Estimates, from a fitted model

ML-estimated shear modulus [gigapascals]
Ag2B (I4/mcm) is 37
La0.88Y0.12 is 15
Tl<sub>2</sub>Pb(SeS<sub>4</sub>)<sub>2</sub> is 11
ZrCrMo is 58
Li<sub>5</sub>H<sub>3</sub>SeN<sub>3</sub> is 19
Ti<sub>5</sub>Ni<sub>0.7</sub>Sb<sub>2.3</sub> is 58
SrDy<sub>2</sub>Al<sub>2</sub>S<sub>7</sub> is 30
yttrium zirconate (Y<sub>2</sub>Zr<sub>2</sub>O<sub>7</sub>) is 90